Surrogate-model predictions for real and hypothetical materials (not simulated directly)

formula, space group, case, method, remark, result
"TaZr–a-HfO₂ interface, with 7 O/nm² at the interface", -, -, ML-r2SCAN, a learned potential made the glass, unrelaxed work of adhesion 3.04 J m⁻²
Bi₃MnO₇, Pm, -, ML-r²SCAN+U, -, bulk modulus B0 92 GPa
CsLiMn₂Sb₆O₂₀, C2/c, -, ML-r²SCAN+U, -, conduction-band effective mass 3.5 m_e
amorphous 24.2Ta₂O₅-41BaO-34.8SnO₂ (mol%), -, -, ML-r²SCAN+rVV10, a learned potential made the glass, energy of formation from the elements -2.81 eV per atom
Sb₃As₁₂P₃S₂₂, P2₁, -, ML-HSE06, -, predicted energy gap 2.34 eV
TiNi₃–a-Al₂O₃ interface, -, -, ML-r2SCAN, a learned potential made the glass, unrelaxed work of adhesion 2.10 J m⁻²
amorphous B60Ga40 oxynitride with 50% N, -, -, ML-r²SCAN+rVV10, a learned potential made the glass, elastic modulus (E) 100 GPa
crystalline MoTiNi2 on amorphous HfO2 with 2 O/nm² between them, -, -, ML-r2SCAN, a learned potential made the glass, unrelaxed work of adhesion 3.52 J m⁻²
interface between PtSn₂ and SiGe (110), -, -, ML-r²SCAN with HSE06 band edges, this method failed a lab check, n-type Schottky barrier 0.83 eV
LuHf₂ScPd₃, P1̄, -, ML-r2SCAN, -, predicted energy gap 0.00 eV
CaMn on amorphous SiO2, -, -, ML-r2SCAN, a learned potential made the glass, unrelaxed work of adhesion 2.53 J m⁻²
K3TeSe2Cl, Amm2, -, ML-r²SCAN+rVV10 and HSE06, -, optical dielectric constant 3.83
Hf2Zr2TiSnO12, P-4m2, -, ML-HSE06, -, predicted energy gap 4.78 eV
SmPd3S4, Pm-3n, (221) surface, ML-r2SCAN, -, work function Φ 4.88 eV
MgZrAl₂N₄, Pm, -, ML-PBEsol, -, bulk modulus B0 172 GPa
"yttrium sulfide (101̄)/strontium titanate (110) stack, lattice match 2", -, -, ML-r²SCAN+rVV10, this method failed a lab check, work of separation 1.14 J m⁻²